Predictions of a model fitted to DFT.

Q: What does ML-DD-RSH-CAM with spin-orbit coupling give for CdSnTeSe (P3m1, No. 156)?
A: The predicted bandgap energy is 1.00 eV.